Surrogate-model predictions

InP(100) (F-43m) deposited on Li3TaO4(001) (C2/c) by ML-estimated r²SCAN+rVV10 -> work per unit area to separate the interface into two free surfaces 0.91 J/m^2
I-42d AgGaSe2(101) on P63/mmc YCuO2(11-22) by ML-estimated r²SCAN+rVV10 -> work per unit area to separate the interface into two free surfaces 1.38 J/m^2
I4/mmm HfH2(101) on P63/mmc Zr(10-11) by ML-estimated r²SCAN+rVV10 -> work per unit area to separate the interface into two free surfaces 3.1 J/m^2
NbN(110) with an AgMg(110) overlayer by ML-estimated r²SCAN+rVV10 (remark: this method has passed no lab check, and failed one on pairs that react) -> reversible work per unit area to separate the interface into two free surfaces 2.51 J/m^2
MgAu(110) (Pm-3m) deposited on Sr3As4(010) (Fdd2) by ML-estimated r²SCAN+rVV10 (remark: this method failed a lab check: work of separation) -> work per unit area to separate the interface into two free surfaces 0.89 J/m^2
CaCN2(01-12) (R-3m) deposited on In4Sn3O12(001) (P-1) by ML-estimated r²SCAN+rVV10 -> work per unit area to separate the interface into two free surfaces 1.09 J/m^2
Pt5Se4(001) (P2_1/c) deposited on TlSbTe2(11-20) (R-3m) by ML-estimated r²SCAN+rVV10 (remark: this method failed a lab check: work of separation) -> work per unit area to separate the interface into two free surfaces 0.8 J/m^2
K3Sb(0001) (P6_3/mmc) deposited on MgH2(101) (P4_2/mnm) by ML-estimated r²SCAN+rVV10 -> work per unit area to separate the interface into two free surfaces 0.31 J/m^2
Au(111) on CaO(110) (rock salt structure) by ML-estimated r²SCAN+rVV10 (remark: this method failed a lab check: a work of adhesion's change between two substrates) -> reversible work per unit area to separate the interface into two free surfaces 1.12 J/m^2
PtTe2(0001) (P-3m1) deposited on Ta5Ge3(110) (I4/mcm) by ML-estimated r²SCAN+rVV10 -> work per unit area to separate the interface into two free surfaces 1.91 J/m^2
Ni3S2(01-12) (R32) deposited on Zr(0001) (P6_3/mmc) by ML-estimated r²SCAN+rVV10 -> work per unit area to separate the interface into two free surfaces 3.88 J/m^2
DyH2(111) (Fm-3m) deposited on NbPd3(101) (I4/mmm) by ML-estimated r²SCAN+rVV10 -> work per unit area to separate the interface into two free surfaces 2.8 J/m^2
Mo5Ge3(110) (I4/mcm) deposited on GeSe(100) (Pnma) by ML-estimated r²SCAN+rVV10 (remark: this method failed a lab check: work of separation) -> work per unit area to separate the interface into two free surfaces 1.95 J/m^2
Cu(110) (Fm-3m) deposited on PbS(100) (Fm-3m) by ML-estimated r²SCAN+rVV10 (remark: this method failed a lab check: work of separation) -> work per unit area to separate the interface into two free surfaces 1.43 J/m^2
TaTe2(20-1) (C2/m) deposited on WSe2(0001) (P6_3/mmc) by ML-estimated r²SCAN+rVV10 (remark: this method failed a lab check: work of separation) -> work per unit area to separate the interface into two free surfaces 0.29 J/m^2
CoAl(100) (Pm-3m) deposited on Co(10-11) (P6_3/mmc) by ML-estimated r²SCAN+rVV10 -> work per unit area to separate the interface into two free surfaces 4.68 J/m^2
Nb(110) (Im-3m) deposited on NaInSe2(01-12) (R-3m) by ML-estimated r²SCAN+rVV10 (remark: this method failed a lab check: work of separation) -> work per unit area to separate the interface into two free surfaces 2.13 J/m^2
Fd-3m ZrW2(110) on Pnma CaSnO3(100) by ML-estimated r²SCAN+rVV10 (remark: this method failed a lab check: work of separation) -> work per unit area to separate the interface into two free surfaces 3.68 J/m^2
SrHg(100) (Pm-3m) deposited on Ta3Al2C(110) (P4_132) by ML-estimated r²SCAN+rVV10 -> work per unit area to separate the interface into two free surfaces 2.34 J/m^2
P6/mmm YbSi2(11-20) on Fm-3m KI(100) by ML-estimated r²SCAN+rVV10 (remark: this method failed a lab check: work of separation) -> work per unit area to separate the interface into two free surfaces 0.36 J/m^2
ScNi2(110) (Fd-3m) deposited on NbGa3(101) (I4/mmm) by ML-estimated r²SCAN+rVV10 -> work per unit area to separate the interface into two free surfaces 3.67 J/m^2
NbAu2(10-11) (P6/mmm) deposited on Mg(0001) (P6_3/mmc) by ML-estimated r²SCAN+rVV10 -> work per unit area to separate the interface into two free surfaces 2.63 J/m^2
HfSiS(001) (P4/nmm) deposited on LaMg3(100) (Fm-3m) by ML-estimated r²SCAN+rVV10 -> work per unit area to separate the interface into two free surfaces 1.13 J/m^2
YMg(100) (Pm-3m) deposited on TaTe2(20-1) (C2/m) by ML-estimated r²SCAN+rVV10 -> work per unit area to separate the interface into two free surfaces 1.86 J/m^2
Bi2O3(010) with a Zn(0001) overlayer by ML-estimated r²SCAN+rVV10 (remark: this method failed a lab check: a work of adhesion's change between two substrates) -> reversible work per unit area to separate the interface into two free surfaces 0.53 J/m^2
V5Si3(101) (I4/mcm) deposited on Hf(10-10) (P6_3/mmc) by ML-estimated r²SCAN+rVV10 -> work per unit area to separate the interface into two free surfaces 4.51 J/m^2
P63/mmc Ti3AlC2(0001) on Fm-3m Pt(111) by ML-estimated r²SCAN+rVV10 -> work per unit area to separate the interface into two free surfaces 6.04 J/m^2
NaInS2(10-11) (R-3m) deposited on Bi2O2Te(101) (I4/mmm) by ML-estimated r²SCAN+rVV10 -> work per unit area to separate the interface into two free surfaces 0.64 J/m^2
Zr2InN(0001) (P6_3/mmc) deposited on Co2AlSi2(0001) (P-3m1) by ML-estimated r²SCAN+rVV10 -> work per unit area to separate the interface into two free surfaces 4.21 J/m^2
Ni3Sn4(001) (C2/m) deposited on YbIn(100) (Pm-3m) by ML-estimated r²SCAN+rVV10 -> work per unit area to separate the interface into two free surfaces 2.18 J/m^2
P-62m TaN(11-20) on P-3m1 Ag2F(10-10) by ML-estimated r²SCAN+rVV10 -> work per unit area to separate the interface into two free surfaces 1.23 J/m^2
I41md NbP(101) on P63/mmc WSe2(0001) by ML-estimated r²SCAN+rVV10 (remark: this method failed a lab check: work of separation) -> work per unit area to separate the interface into two free surfaces 0.46 J/m^2